These calculated values have been blurred a little, so none is exact

ZnO, interstitial antimony diffusion, charge state +3 by approximate DFT (r2SCAN) (remark: In r2SCAN a form with the displaced host atom further from the guest, or the host further rearranged, lies up to 0.3 eV below the lowest compact form) → energy barrier for migration within the (0 0 1) plane 1.02 eV
SiGe (space group F-43m), B migration by the interstitial mechanism, ordered zinc-blende, charge -1 by approximate DFT (r2SCAN) → energy barrier for three-dimensional migration 0.62 eV
Al2O3 (space group C2/m), K migration by the interstitial mechanism, θ-phase, charge +1 by approximate hybrid DFT (HSE06) → migration barrier E$_{m}$ in the [0 1 0] direction 0.88 eV
bixbyite Y$_{2}$O$_{3}$, Va$_{\mathrm{O}}$-mediated C$_{\mathrm{O}}$ diffusion, charge state 0 by approximate hybrid DFT (HSE06) → energy barrier for three-dimensional migration 2.55 eV
monoclinic ZrO$_{2}$, interstitial magnesium diffusion, charge state +2 by approximate hybrid DFT (HSE06) → energy barrier for three-dimensional migration 2.05 eV
β-Ga$_{2}$O$_{3}$, Va$_{\mathrm{O}}$-mediated S$_{\mathrm{O}}$ diffusion, charge state +2 by approximate hybrid DFT (HSE06) → migration barrier E$_{m}$ in the [0 1 0] direction 2.11 eV
hexagonal BN, interstitial silver diffusion, charge state +1 by approximate DFT (r2SCAN) → energy barrier for migration within the (0 0 1) plane 0.22 eV
rutile SnO$_{2}$, Va$_{\mathrm{O}}$-mediated S$_{\mathrm{O}}$ diffusion, charge state +2 by approximate hybrid DFT (HSE06) → migration barrier E$_{m}$ in the [0 0 1] direction 2.35 eV
TiO2 (space group P42/mnm), In migration by the interstitial mechanism, rutile, charge +3 by approximate hybrid DFT (HSE06) (remark: In r2SCAN a form with the displaced host atom further from the guest, or the host further rearranged, lies up to 0.5 eV below the lowest compact form) → energy barrier for three-dimensional migration 0.69 eV
InP, interstitial aluminum diffusion, charge state +1 by approximate hybrid DFT (HSE06) → energy barrier for three-dimensional migration 0.6 eV
bulk 2H-WS$_{2}$, interstitial gallium diffusion, charge state +1 by approximate hybrid DFT (HSE06) (remark: r2SCAN's barrier changed by -0.15 eV from the smaller supercell to the larger, so it may not be converged in the cell's size) → energy barrier for migration within the (0 0 1) plane 1.86 eV
MoS2 (space group P63/mmc), N migration by the vacancy mechanism, bulk 2H, on S's site, paired with a vacancy of S, charge -1, unpaired electrons: 2 by approximate DFT (r2SCAN) → energy barrier for migration within the (0 0 1) plane 2.36 eV